At the ML-DFT (r2SCAN) level, Rb2TiO3 (Cmcm, No. 63) shows an α_h of 8.2.
At the ML-DFT (r2SCAN) level, BeAs3 (C2/m, No. 12) shows an α_h of 0.044.